| Formula | Method | Unrelaxed work of separation [J/m²] |
|---|---|---|
| TiC(100)/1L SnSe junction | ML-r2SCAN+rVV10 | 0.75 |
| NbSe2/1L MoSe2 junction | ML-r2SCAN+rVV10 | 0.32 |
| Ru(10-10)/1L WSe2 junction | ML-r2SCAN+rVV10 | 1.32 |
| Ir(100)/1L antimonene junction | ML-r2SCAN+rVV10 | 2.55 |
| monolayer ZrS3 on Sb(0001) | ML-r2SCAN+rVV10 | 0.28 |
| Rh(110)/1L TiS3 junction | ML-r2SCAN+rVV10 | 3.07 |
| Bi(01-12)/1L SnS junction | ML-r2SCAN+rVV10 | 0.43 |
| Pd(111)/1L h-BN junction | ML-r2SCAN+rVV10 | 0.54 |
| Pt(111)/1L SnSe junction | ML-r2SCAN+rVV10 | 1.91 |
| RhTe2/1L α-In2Se3 (octahedral In down) junction | ML-r2SCAN+rVV10 | 0.33 |
| Ag(100)/1L Sb2Te3 junction | ML-r2SCAN+rVV10 | 0.85 |
| WSi2(110)/1L SnS2 junction | ML-r2SCAN+rVV10 | 3.17 |